These calculated values have been blurred a little, so none is exact

Compound	Space group	Case	Theory	Remark	Result
monoclinic HfO2	-	niobium atom occupying a hafnium site paired with a vacant oxygen site	approximate HSE06	-	E_C − ε(+3/+2) 2.76 eV
4H-SiC	P63mc	nearest-neighbor pair of an O atom at an interstitial site and F substituting for C	approximate HSE06	-	neutral-state association energy 4.55 eV
β-Ga2O3	-	nearest-neighbour configuration of a single Be atom replacing Ga and Zr substituting for Ga	approximate HSE06	-	+1/0 level relative to the VBM 0.94 eV
wurtzite AlN	P63mc	complex of O on the N sublattice and Hf substituting for Al at nearest-neighbour separation	approximate HSE06	-	reaction energy gain for Hf_Al(0) + O_N(0) → Hf_Al–O_N(0) 1.32 eV
HfSiO4	I41/amd	As_i in charge state -1, zircon-type	approximate r2SCAN	-	activation energy for migration (along [0 0 1]) 0.96 eV
wurtzite GaN	P63mc	germanium at a gallium site paired with substitutional indium on the gallium sublattice	approximate HSE06	-	binding energy (positive if they attract) (Fermi level at the valence band's top) 0.21 eV
GaAs	-	S_As–V_As complex with charge +2, zinc-blende	approximate r2SCAN	The guest and the vacancy have formal charges of one sign, so they may repel, and be kept together only by the definition	diffusion barrier (in all three dimensions) 2.18 eV
monoclinic ZrO2	-	complex of a Ge_Zr substitution and a La_Zr substitution	approximate HSE06	-	transition level below conduction band (-1/-3) 1.3 eV
InGaZnO4	-	Pt atom at an interstitial site, q = +2, ordered crystalline	approximate HSE06	-	migration energy (along [0 1 0]) 2.58 eV
theta-Al2O3	-	Hf on Al's site next to Hf on Al's site	approximate HSE06	-	complex binding energy, Hf_Al(0) + Hf_Al(+1) → Hf_Al–Hf_Al(+1) 0.64 eV
B1 MgO	-	Li atom occupying a Mg site	approximate HSE06	-	thermodynamic charge transition level (+1/0) from the valence band -0.34 eV
GeO2	-	-4 state of vacancy-mediated Sn_Ge (V_Ge partner), rutile	approximate r2SCAN	-	migration energy (along [0 0 1]) 2.73 eV